Si$_{1-x}$Ge$_{x}$ (x = 0.53125)/Si$_{1-x}$Ge$_{x}$ (x = 0.90625), coherently strained to (110)-oriented Si by ML-HSE06 with spin–orbit coupling (remark: this method failed a lab check) → VBM of Si$_{0.46875}$Ge$_{0.53125}$ relative to Si$_{0.09375}$Ge$_{0.90625}$ -0.41 eV
intermetallic LaAl$_{9}$Cu$_{3}$ [C2/m], aluminum vacancy hopping, path: the easiest by ML-r2SCAN on a learned potential's paths → diffusion barrier 0.53 eV
amorphous Mg63Al18Co14B5 oxynitride with 13% N by ML-r2SCAN+rVV10 (remark: a learned potential made the glass) → energy of formation ΔE$_{f}$ -2.54 eV per atom
In0.875Ga0.125As0.875Sb0.125/Al0.1875Ga0.8125As on Al0.6875Ga0.3125As(001) by ML-HSE06 with spin–orbit coupling (remark: this method failed a lab check) → VBM of In$_{0.875}$Ga$_{0.125}$As$_{0.875}$Sb$_{0.125}$ relative to Al$_{0.1875}$Ga$_{0.8125}$As 0.61 eV
intermetallic Sr$_{3}$Ag$_{2}$ [R-3], strontium vacancy hopping, path: the easiest by ML-r2SCAN on a learned potential's paths → diffusion barrier 0.42 eV
Pt(001) on TaC(001) (rock salt structure) by ML-r2SCAN+rVV10 (remark: this method failed a lab check) → work of separation 3.71 J/m2
strontium magnesium phosphide (SrMg$_{2}$P$_{2}$) [I4/mmm], (103)-oriented surface by an ML model of the study of adsorption in HSE06 (starting from r2SCAN's structures) → HSE06 ΔE$_{ads}$(S) -0.68 eV
protactinium pentafluoride (010) [Cmcm] by ML-r2SCAN+rVV10 → E$_{vac}$ − E$_{VBM}$ 10.27 eV
NiTe$_{2}$/1L-BiOI by ML-r2SCAN+rVV10 → work of separation without relaxation 0.24 J/m2
magnesium mercury telluride (Mg$_{2}$HgTe$_{3}$) [Cc], (010)-oriented surface by ML-RPBE → DFT-RPBE adsorption energy E$_{ads}$ of H 1.28 eV
GeCS$_{3}$ [P-4n2], Vac$_{\mathrm{C}}$ by ML-DFT-HSE06 (remark: further charges may be stable) → transition level ε(+/0) measured from the VBM 0.32 eV
a-Se$_{0.65}$Ge$_{0.28}$Sb$_{0.07}$ by ML-r2SCAN with HSE06's shift (remark: a learned potential made the glass; this method failed a lab check) → predicted Tauc-plot optical bandgap 1.59 eV
ordered Al$_{0.25}$In$_{0.75}$ZnCrSe$_{4}$ [R3m] by ML-DFT-r2SCAN → modulus of rigidity (G) 30.7 GPa
Sc3B3N [C2/m] by ML-PBEsol with spin–orbit coupling → intrinsic resistivity at 300 K 34.7 micro-ohm cm
Ga$_{2}$Te$_{5}$(101) [I4/m]/SrZrO$_{3}$(100) [Pm-3m] interface by ML-r2SCAN+rVV10 with HSE06 band edges → VBM of Ga$_{2}$Te$_{5}$ relative to SrZrO$_{3}$ 1.83 eV
AgScSe$_{2}$(10-12) [P-3m1]/Zn$_{2}$SiO$_{4}$(21-31) [R-3] interface by ML-r2SCAN+rVV10 with HSE06 band edges → VBM of AgScSe$_{2}$ relative to Zn$_{2}$SiO$_{4}$ 3.03 eV